Estimated by a model fitted to DFT

With ML-estimated r2SCAN+rVV10, we obtain for Ag(001) on a BiOCl(001) (matlockite type) substrate (remark: this method failed a lab check: a work of adhesion's change between two substrates) a work of separation (WoS) of 0.51 J/m^2.
With ML-estimated r2SCAN+rVV10, we obtain for the tetragonal WSi₂(110)/fcc Al(110) interface a work of interfacial separation of 2.64 J/m^2.
With ML-estimated r2SCAN+rVV10, we obtain for the orthorhombic Y₄C₅(010)/cubic AcH₂(111) interface a work of interfacial separation of 1.76 J/m^2.
With ML-estimated r2SCAN+rVV10, we obtain for Ru(0001) on Li2O(110) (antifluorite structure) (remark: this method failed a lab check: a work of adhesion's change between two substrates) a work of separation (WoS) of 1.4 J/m^2.
With ML-estimated r2SCAN+rVV10, we obtain for P63/mmc Ho(10-11) on Im-3m Cr(100) a work of interfacial separation of 2.76 J/m^2.
With ML-estimated r2SCAN+rVV10, we obtain for the cubic Mo₃Si(110)/fcc Al(110) interface a work of interfacial separation of 4.7 J/m^2.
With ML-estimated r2SCAN+rVV10, we obtain for P63/mmc Ti(10-10) on F-43m ZnS(110) (remark: this method failed a lab check: work of separation) a work of interfacial separation of 2.62 J/m^2.
With ML-estimated r2SCAN+rVV10, we obtain for W(110) on a MoO₃(100) (molybdite type) substrate (remark: this method failed a lab check: a work of adhesion's change between two substrates) a work of separation (WoS) of 2.04 J/m^2.
Calculations on the cubic Pd₃Sn(111)/cubic Co₂MnSi(110) interface with ML-estimated r2SCAN+rVV10 yield a work of interfacial separation of 3.4 J/m^2.
Calculations on the monoclinic MoO₂(100)/tetragonal Ti₃Ge(101) interface with ML-estimated r2SCAN+rVV10 yield a work of interfacial separation of 3.56 J/m^2.
With ML-estimated r2SCAN+rVV10, we obtain for P6222 NbGe2(10-11) on P4/mmm FePt(001) a work of interfacial separation of 4.1 J/m^2.
With ML-estimated r2SCAN+rVV10, we obtain for the scheelite-type CaZnF₄(101)/rhombohedral Ba₃Nb₂O₈(01-12) interface a work of interfacial separation of 1.04 J/m^2.
With ML-estimated r2SCAN+rVV10, we obtain for I41md NbAs(001) on P-3m1 AgScSe2(10-10) (remark: this method failed a lab check: work of separation) a work of interfacial separation of 2.43 J/m^2.
With ML-estimated r2SCAN+rVV10, we obtain for the rhombohedral B₁₃C₂(01-12)/monoclinic BiO₂(100) interface (remark: this method failed a lab check: work of separation) a work of interfacial separation of 3.94 J/m^2.
With ML-estimated r2SCAN+rVV10, we obtain for the hexagonal Tc(10-10)/cubic HfPdSn(100) interface (remark: this method failed a lab check: work of separation) a work of interfacial separation of 3.16 J/m^2.
With ML-estimated r2SCAN+rVV10, we obtain for the hexagonal Nb₃S₄(10-10)/Th3P4-type Th₃Sb₄(110) interface (remark: this method failed a lab check: work of separation) a work of interfacial separation of 1.49 J/m^2.